Machine-learning estimates, not calculations

monoclinic HfO2 [P21/c], N_O-N_O complex by ML-HSE06 -> binding energy (positive if they attract) (N_O(0) + N_O(+2) → N_O–N_O(+2)) 3.17 eV
4H-SiC [P63mc], one As atom in place of a host C atom and interstitial H on neighbouring sites by surrogate HSE06 -> binding energy for As_C(+1) + H_i(-1) → As_C–H_i(0) 0.77 eV